These calculated values have been blurred a little, so none is exact

| Formula | Case | Functional | Remark | Result |
|---|---|---|---|---|
| 2H-AlN | Be substituting for Al paired with a missing N atom | approximate HSE06 | at or just beyond a band edge in HSE06 | transition level below conduction band (-1/-2) -0.06 eV |
| crystalline InGaZnO4, with Ga and Zn ordered in rows | single Mg atom replacing Zn as a nearest neighbour of N occupying one O site | approximate HSE06 | - | transition level below conduction band (0/-1) 1.16 eV |
| monoclinic HfO2 | 1NN complex of one C atom in place of a host O atom with Mg at a site normally held by Hf | approximate HSE06 | - | +2/+1 thermodynamic level below the CBM 2.31 eV |
| bixbyite Y2O3 | silicon in place of one yttrium atom beside a fluorine atom occupying an oxygen site | approximate HSE06 | - | transition level below conduction band (0/-1) 0.74 eV |